Approximate values from a learned model for possibly hypothetical materials (not first-principles results)

Calculations on GaGeInP4Zn in I-4, No. 82 (temperature: 300) with ML-r²SCAN+rVV10 yield an average lattice thermal conductivity κL at 300 K without isotope scattering (Boltzmann transport equation, r2SCAN) of 39 W/mK.
With ML-r²SCAN+U, we obtain for BaF6HgNi in P-31c, No. 163 (evaluated at temperature T = 300 K) a κL (isotopically pure) of 1.46 W/mK.
Calculations on O6PSiTl in P2/m, No. 10 (temperature: 300) with ML-DFT (r2SCAN) yield an average lattice thermal conductivity κL at 300 K without isotope scattering (Boltzmann transport equation, r2SCAN) of 7.1 W/mK.
With ML-r²SCAN+U, we obtain for ZnMoP2O7 in P-1 (at 300 K) a κL (isotopically pure) of 3.02 W/mK.
Calculations on Cu2MnHfS4 in I-42m (at 300 K) with ML-DFT (r2SCAN) yield a κL (isotopically pure) of 3.3 W/mK.
With ML-DFT (r2SCAN), we obtain for double perovskite Gd2IrMgO6 an average lattice thermal conductivity κL at 300 K without isotope scattering (Boltzmann transport equation, r2SCAN) of 5.5 W/mK.
With ML-DFT (r2SCAN), we obtain for AlHfVO6 in Pnc2 (temperature: 300) an average lattice thermal conductivity κL at 300 K without isotope scattering (Boltzmann transport equation, r2SCAN) of 4.3 W/mK.
Calculations on Na2NiSnO4 in P2/m (at 300 K) with ML-r²SCAN+U yield a κL (isotopically pure) of 10.8 W/mK.
With ML-DFT (r2SCAN), we obtain for BiNaO7RaU in P21/m, No. 11 an average lattice thermal conductivity κL at 300 K without isotope scattering (Boltzmann transport equation, r2SCAN) of 1.58 W/mK.
With ML-r²SCAN+rVV10, we obtain for Na4WSe4S in Pna21 an average lattice thermal conductivity κL at 300 K without isotope scattering (Boltzmann transport equation, r2SCAN) of 0.52 W/mK.
Calculations on BeSSeZn in R3m, No. 160 (evaluated at temperature T = 300 K) with ML-r²SCAN+rVV10 yield a κL (isotopically pure) of 32.2 W/mK.
With ML-DFT (r2SCAN), we obtain for LiHo3Sn2O8F2 in C2/c (at 300 K) a κL (isotopically pure) of 2.56 W/mK.
Calculations on K6Na3GaSb5P9 in P63/mmc with ML-DFT (r2SCAN) yield an average lattice thermal conductivity κL at 300 K without isotope scattering (Boltzmann transport equation, r2SCAN) of 0.81 W/mK.
Calculations on Ba3MoO6 in R-3, No. 148 with ML-DFT (r2SCAN) yield an average lattice thermal conductivity κL at 300 K without isotope scattering (Boltzmann transport equation, r2SCAN) of 2.66 W/mK.
Calculations on Ce2Cd3PoF18 in R-3 (at 300 K) with ML-DFT (r2SCAN) yield a κL (isotopically pure) of 1.26 W/mK.
With ML-r²SCAN+rVV10, we obtain for NiO3Pb in R-3, No. 148 an average lattice thermal conductivity κL at 300 K without isotope scattering (Boltzmann transport equation, r2SCAN) of 9.6 W/mK.